# ML estimates for materials that may not exist

At the ML-r²SCAN and r²SCAN+rVV10 level, ordered CuAlSe1.5S0.5 (C2, No. 5) shows a static k value of 9.
At the ML-r²SCAN+U and HSE06 level, CuPd3O4 (Pnnm, No. 58) shows a static k value of 11.